Task: estimate the ML-r²SCAN result for SnNO₃F(201) surface [Cc].
Answer: surface energy σ 0.16 J m⁻²

Task: estimate the ML-r2SCAN+rVV10 result for an Au(100) (Fm-3m)/TaRu(110) (P4/mmm) junction, coincidence cell 4 (remark: this method failed a lab check).
Answer: work of separation 3.75 J m⁻²

Q: What does ML-r²SCAN give for Sc3Ni4SnPt8 [R-3m]?
A: The ΔHf is -0.73 eV atom⁻¹.

Q: What does ML-r2SCAN+rVV10 give for ZnHgSO(010) surface [P2₁/c]?
A: The E_vac − E_VBM is 6.00 eV.

Q: What does ML-r2SCAN+rVV10 give for C2H5PuO4P [I4/mmm]?
A: The ΔHf is -1.35 eV atom⁻¹.

Task: estimate the ML-r2SCAN with hybrid band edges result for the a-Ta₀.₇Al₀.₃O₂.₂–Si interface (remark: a learned potential made the glass; this method failed a lab check).
Answer: ΔEc (insulator relative to the semiconductor) 0.76 eV

Task: estimate the ML-r²SCAN result for KBi5C2I10 [P21/c].
Answer: high-frequency dielectric constant ε∞ (r2SCAN) 6.52

Q: What does ML-r2SCAN+rVV10 with HSE06 band edges give for RbLuSe₂(11-20) (R-3m)/InP(110) (F-43m)?
A: The valence band offset of the film with respect to the substrate is -0.25 eV.

Q: What does ML-r2SCAN on a learned potential's paths give for Ga migration by the vacancy mechanism in Ga [R-3m] (path: the easiest)?
A: The migration barrier is 0.20 eV.

Task: estimate the ML-r²SCAN result for CaTa₂N₂ [R-3m].
Answer: estimated energy band gap 0.00 eV

Task: estimate the ML-r2SCAN+rVV10 result for Rb₂Li₂CeZnCl₁₀ [I4/mmm].
Answer: me* 39 m_0

Q: What does ML-r2SCAN with HSE06 band edges give for YAu on AlP(001) (remark: this method failed a lab check)?
A: The electron Schottky barrier is 0.22 eV.

Task: estimate the ML-r²SCAN result for crystalline NbVC₂/a-HfSiO₄, interfacial oxygen 4.5 nm⁻² (remark: a learned potential made the glass; this method failed a lab check).
Answer: metal gate effective work function 4.26 eV

Q: What does ML-r2SCAN with HSE06 band edges give for V on W's site in Sr3W2O9 [C2/c] (remark: further charges may be stable)?
A: The charge-state transition level (-1/0) referenced to the VBM is 1.21 eV.

Task: estimate the ML-r2SCAN+rVV10 result for Ni₂Pa₂O₇(511) surface [Fd-3m].
Answer: E_vac − E_VBM 5.51 eV

Q: What does ML-HSE give for MgCdSi₂P₄ [I-4]?
A: The optical dielectric constant is 8.3.